- Sr₈GaCu₁₆Ge₇Pd₁₆ (P3m1): ML-DFT-r2SCAN Poisson's ratio ν 0.349
- LuTa₆V₂Pt₃ (P4/mmm): ML-DFT-r2SCAN Poisson's ratio ν 0.328
- ReTa₁₂ (Im3̄m): ML-DFT-r2SCAN Poisson's ratio ν 0.356
- BaCu₄Y (P4/mmm): ML-DFT-r2SCAN Poisson's ratio ν 0.349
- La₄Al₃As (Pmm2): ML-DFT-r2SCAN Poisson's ratio ν 0.266
- Ti₆RhPt (I4/mmm): ML-DFT-r2SCAN Poisson's ratio ν 0.306
- Ca₄Rh₃Fe (Pmm2): ML-DFT-r2SCAN Poisson's ratio ν 0.302
- WGa12 (Im-3): ML-DFT-r2SCAN Poisson's ratio ν 0.249
- LiDySn (P63mc): ML-DFT-r2SCAN Poisson's ratio ν 0.179
- Ba₉Ta₂AlN₃ (Pm3̄m): ML-DFT-r2SCAN Poisson's ratio ν 0.272
- ZnAu₅ (Cmmm): ML-DFT-r2SCAN Poisson's ratio ν 0.439
- Sc₃Rh₃SnAs₂ (P6̄2m): ML-DFT-r2SCAN Poisson's ratio ν 0.317